ML-r²SCAN+U shifted to the HSE06 gap gives GaTi₂VO₆ (space group P1) a limiting efficiency of a 0.5-micrometre-thick solar cell based on the direct absorption spectrum of 26.6 %.
ML-r²SCAN shifted to the HSE06 gap gives Cs₃Cr₂CoS₆ (space group C2/m) a limiting efficiency of a 0.5-micrometre-thick solar cell based on the direct absorption spectrum of 18.1 %.